crystal & space group & case & theory & remark & result \\
\hline
Ag$_{4}$Al$_{3}$ & R$\bar{3}$ & (1$\bar{1}$1) surface & ML-r²SCAN & - & E$_{vac}$ − E$_{F}$ 4.43 eV \\
Ru(0001) bonded to CoSi$_{2}$(110) & - & - & ML-r2SCAN+rVV10 & this method failed a lab check & reversible work per unit area to separate the interface into two free surfaces 4.76 J/m^2 \\